Crystal & Space group & Case & Method & Result \\
\hline
Mo$_5$W$_4$(01$\bar{1}$3) slab & P$\bar{3}$m1 & - & ML-RPBE & N adsorption energy (RPBE) -1.64 eV \\
ZnAuIn(011) slab & Imma & - & ML-RPBE & O adsorption energy (RPBE) 0.71 eV \\
TaPd$_2$(116) slab & I4/mmm & - & an ML model of the study of adsorption in HSE06 (starting from r2SCAN+rVV10's structures) & E$_{ad}$ of S using HSE06 -2.64 eV \\
Na$_2$MgGeO$_4$(110) slab & C222$_1$ & - & ML-RPBE & N adsorption energy (RPBE) 2.68 eV \\
Pt12Sn5 & P4/n & (100) surface & an ML model of the study of adsorption in HSE06 (starting from r2SCAN's structures) & E$_{ad}$ of H using HSE06 -0.55 eV \\
Ca$_6$AlP$_5$(20$\bar{2}$3) slab & P6$_3$/mcm & - & ML-RPBE & N adsorption energy (RPBE) 0.37 eV \\
IrAl3 & I4/mmm & (112) surface & ML-DFT (r2SCAN) & E$_{ads}$ of OOH (r2SCAN) 2.27 eV \\
ErRhZn$_2$(102) slab & P4/nmm & - & ML-DFT (r2SCAN) & DFT-r2SCAN adsorption energy of atomic fluorine -2.42 eV \\
Zr2Fe2C3 & C2/m & (31-1) surface & an ML model of the study of adsorption in HSE06+D4 (starting from r2SCAN+rVV10's structures) & HSE06-D4 E$_{ad}$ of S -2.18 eV \\
ZrRhAl$_2$(130) slab & Cmcm & - & ML-RPBE & C adsorption energy (RPBE) 1.56 eV \\
La$_2$NiPdN(001) slab & P4/mmm & - & ML-RPBE & H adsorption energy (RPBE) -0.38 eV \\
BaCoO2 & Cmcm & (110) surface & ML-RPBE & H adsorption energy (RPBE) 0.11 eV \\